Surrogate-model predictions

| Compound | Symmetry | System | Method | Remark | Result |
|---|---|---|---|---|---|
| θ-aluminium oxide | C2/m, no. 12 | complex formed by a Cr interstitial and a substitutional Si impurity at the Al site | ML-HSE06 | - | binding energy (positive if they attract) (Si_Al(+1) + Cr_i(+3) → Si_Al–Cr_i(+4)) -1.35 eV |
| monoclinic ZrO2 | P21/c | N on O's site next to Sn on Zr's site | ML-HSE06 | shallow levels aren't counted | transition level above valence band (+2/-1) 1.87 eV |
| cubic Y2O3 | Ia-3 | Lu on Y's site next to Zn on Y's site | surrogate HSE06 | - | binding energy (positive if they attract) (Fermi level at the conduction band's bottom) 0.07 eV |
| hexagonal lanthanum(III) oxide | P-3m1, no. 164 | complex formed by a substitutional Mo impurity at the La site and a substitutional Cd impurity at the La site | ML-HSE06 | shallow levels aren't counted | transition level above valence band (+4/+3) 0.32 eV |
| diamond cubic elemental silicon | Fd-3m, no. 227 | complex formed by a substitutional Pt atom and a substitutional Au atom | ML-HSE06 | shallow levels aren't counted | transition level above valence band (-1/-2) 1.04 eV |
| monoclinic gallia | - | complex formed by a Ni interstitial and a substitutional Mg impurity at the Ga site | surrogate HSE06 | - | binding energy (positive if they attract) (Mg_Ga(-1) + Ni_i(+2) → Mg_Ga–Ni_i(+1)) 1.19 eV |
| boron nitride (BN) | F-43m, no. 216 | complex formed by a F interstitial and a native B interstitial | ML-estimated HSE06 | - | binding energy (positive if they attract) (B_i(+1) + F_i(+1) → B_i–F_i(+2)) 0.69 eV |
| carborundum (SiC) | P63mc, no. 186 | Mg hopping between interstitial positions, 4H, +2 charge state | ML-HSE06 | - | migration barrier 2.41 eV |
| cubic zinc telluride | - | complex formed by a Fe interstitial and a substitutional Ta impurity at the Zn site | estimated HSE06 | - | binding energy (positive if they attract) (Ta_Zn(+1) + Fe_i(0) → Ta_Zn–Fe_i(+1)) 0.23 eV |
| InGaZnO4 | P2/m | Te on O's site next to Te on O's site, an ordered alloy | surrogate HSE06 | shallow levels aren't counted | transition level above valence band (+3/+2) 0.71 eV |
| B1 magnesia | - | complex formed by a vacant O site and a vacant Mg site | ML-HSE06 | shallow levels aren't counted | transition level above valence band (+1/0) 0.41 eV |
| HfO2 | Pca21 | W on Hf's site next to interstitial H | ML-estimated HSE06 | - | binding energy (positive if they attract) (between neutral defects) 1.81 eV |